CaSc<sub>2</sub>SnO<sub>6</sub> (space group Amm2, #38) by ML-r²SCANh -> ΔH<sub>f</sub> -3.1 eV/atom
Ga12Si22Hg3Te3As20 (space group I-4) by ML-r2SCAN meta-GGA -> bulk modulus B 73 GPa
glassy TiO<sub>2</sub>-PbO (42 mol% PbO, balance TiO<sub>2</sub>) by ML-r²SCAN+rVV10 (remark: a learned potential made the glass) -> Young's modulus E 60 GPa
amorphous Sb28Ge14S34Se24 by ML-r²SCAN+rVV10 (remark: a learned potential made the glass) -> energy of formation ΔE<sub>f</sub> -0.2 eV/atom